| Crystal | Functional | VBO (Li3NbO4 − CaSnO3) [eV] |
|---|---|---|
| I-43m Li3NbO4(100) on R-3 CaSnO3(0001) | ML-r2SCAN+rVV10 with HSE06 band edges | -0.1 |